Compound; Space group; Method; Remark; Result
trigonal La18Ti5Zn7Re4Ru3; P31m; ML-r2SCAN meta-GGA; probably metallic, and in good metals electrons carry most of the heat; lower limit of lattice thermal conductivity 0.431 W/m-K
antiperovskite Dy3AlC; -; ML-r2SCAN meta-GGA; -; elastic stiffness constant C12 34 GPa